Surrogate-model predictions

{"compound": "Nb5N6(0001) [P63/mcm]/MgV2O6(10-1) [C2/m] junction", "method": "ML-r2SCAN+rVV10", "remark": "this method failed a lab check: work of separation", "W_sep [J m⁻²]": 2.43}
{"compound": "Fm-3m Pd(111) on P42/mnm TiO2(101)", "method": "ML-r2SCAN+rVV10", "remark": "this method failed a lab check: work of separation", "W_sep [J m⁻²]": 1.38}
{"compound": "Fe3Al(100) [Fm-3m]/TaO2(100) [P42/mnm] junction", "method": "ML-r2SCAN+rVV10", "W_sep [J m⁻²]": 2.05}
{"compound": "In(001) [I4/mmm]/V3Ge(100) [Pm-3n] junction", "method": "ML-r2SCAN+rVV10", "W_sep [J m⁻²]": 2.41}
{"compound": "ZrB2(10-11) [P6/mmm]/Zn(0001) [P63/mmc] junction", "method": "ML-r2SCAN+rVV10", "W_sep [J m⁻²]": 2.36}
{"compound": "MgCl2(0001) [P-3m1]/PbF2(111) [Fm-3m] junction", "method": "ML-r2SCAN+rVV10", "W_sep [J m⁻²]": 0.23}
{"compound": "SrPd2(111) [Fd-3m]/K3P(10-10) [P63/mmc] junction", "method": "ML-r2SCAN+rVV10", "remark": "this method failed a lab check: work of separation", "W_sep [J m⁻²]": 1.08}
{"compound": "TiO2(110) [P42/mnm]/HfO2(110) [Fm-3m] junction", "method": "ML-r2SCAN+rVV10", "W_sep [J m⁻²]": 1.52}
{"compound": "Mo(110) [Im-3m]/TiRu(110) [Pm-3m] junction", "method": "ML-r2SCAN+rVV10", "W_sep [J m⁻²]": 6.05}
{"compound": "Tl2PtCl6(110) [Fm-3m]/SnO2(110) [P42/mnm] junction", "method": "ML-r2SCAN+rVV10", "W_sep [J m⁻²]": 0.47}
{"compound": "P63/mmc AlTi4N3(0001) on P63/mmc Ru2B3(10-11)", "method": "ML-r2SCAN+rVV10", "W_sep [J m⁻²]": 5.86}
{"compound": "Bi2O2Se(112) [I4/mmm]/BaI2(101) [Pnma] junction", "method": "ML-r2SCAN+rVV10", "W_sep [J m⁻²]": 0.63}
{"compound": "AgAlS2(103) [I-42d]/GaAs(110) [F-43m] junction", "method": "ML-r2SCAN+rVV10", "W_sep [J m⁻²]": 0.74}
{"compound": "LaRh2(100) [Fd-3m]/Nb3Te(100) [Pm-3n] junction", "method": "ML-r2SCAN+rVV10", "W_sep [J m⁻²]": 4.31}
{"compound": "NiB(010) [Cmcm]/Fe(111) [Im-3m] junction", "method": "ML-r2SCAN+rVV10", "W_sep [J m⁻²]": 4.1}
{"compound": "film of Be(0001) on SiO2(110) (rutile type)", "method": "ML-r2SCAN+rVV10", "remark": "this method failed a lab check: a work of adhesion's change between two substrates", "W_sep [J m⁻²]": 0.77}